Learned estimates of DFT results for materials that may not exist.

[ML-DFT-HSE06] monoclinic Na₂Rh₂GeO₆ in C2/m, No. 12: predicted band-gap energy = 3.84 eV
[ML-DFT-r2SCAN] tetragonal CaFeC in P4/nmm, No. 129, (001) face: r2SCAN-calculated adsorption energy E_ads for NH₃ = -0.86 eV
[ML-r2SCAN+rVV10] rhombohedral Zr₃SSb₃ in R3c, No. 161: enthalpy of formation = -0.97 eV per atom
[ML-DFT-r2SCAN] orthorhombic Nb₂B₂Bi in Pmmn, No. 59, (101) face: surface energy per unit area = 1.24 J m⁻²
[ML-r2SCAN+rVV10] monoclinic K₃Pb₂PaTe₆ in C2/m, No. 12, temperature: 300: lattice contribution to the thermal conductivity at 300 K (directional average, single isotope per element, r2SCAN + BTE) = 0.96 W/(m·K)
[ML-DFT-r2SCAN] gold containing dissolved bromine at 700 kelvin: free energy of solute segregation to grain boundaries = -0.55 eV
[ML-DFT-r2SCAN] ZrGe/InAs(110) metal-semiconductor junction: energy per unit interface area = 0.49 J m⁻²
[ML-DFT-HSE06] CrS3 in P21/c: predicted band-gap energy = 1.46 eV